Estimates, from a fitted model

For each compound: ML-estimated Debye θ [kelvins]; ML-estimated bulk modulus B [GPa]; ML-estimated melting point [K]; ML-estimated total thermal conductivity [W/(m K)]; ML-estimated heat of formation [eV/at.]
Ta4Re2Te8 (R-3): 150 47 1532 1.86 -0.41
BaGaSb: 210 36 1218 1.48 -0.80
Se2Ni0.58Fe0.42: 300 80 1050 2.71 -0.36
Ba3Zn6As4Sb2: 250 53 1425 1.53 -0.71
ZrRh2: 330 210 2001 12.5 -0.68
F2: 160 4.0 78.0 2.33 -0.22
B2CrC: 1000 260 2235 37.2 -0.29
Nb4SiRh (P4/mcc): 400 220 2250 13.2 -0.47
TbHg0.97S0.03: 170 71 1523 12.8 -0.63
PrMn2Sb2 (I4/mmm): 220 50 1527 2.65 -0.62
NdCuGa2Hg4: 190 73 865 20.3 -0.32
SbInPd: 200 90 1038 23.7 -0.46
La0.9Lu0.1As: 260 80 2184 1.95 -1.66
YBe13: 1000 110 1881 59 -0.18
YBaTlTe3: 160 29 1420 0.72 -1.43
Ba2Ti2As2OF2: 270 71 1688 1.75 -2.55